At the ML-r2SCAN level, Ba7Hf6SiN14 (Pbam) shows an estimated direct band gap of 1.46 eV.

At the ML-r2SCAN+U and HSE06 level, FeCa₂O₃F (P4/nmm) shows a centre of the most intense infrared absorption band of 362 1/cm.

At the ML-r2SCAN level, Pt₂₄Mo₈Ni₃Nb₆Hf (C2/m) shows an imaginary dielectric function ε2 (interband only) at 1.5 eV of 43.1.

At the ML-r2SCAN+rVV10 level, SnCs₂Cl₆ (Fm3̄m) shows a vibrational free energy at 298 K of -45 meV atom⁻¹.

At the ML-r2SCAN+rVV10 level, a film of B(112̄0) on SnSe(100) [Pnma] shows a minimum interfacial distance of 2.05 Å.

According to ML-PBEsol, Al₈Ti₃ScN₁₂ (P4mm) has a magnetization M of 0.001 μB per atom.

According to ML-r2SCAN, In₃PdNi₂La₃ (P6̄2m) has a real part of the dielectric function at 633 nm of -0.9.

According to ML-r2SCAN, Ga₃Zn₁₂Na₂ (P1̄) has an imaginary dielectric function ε2 (interband only) at 3 eV of 13.4.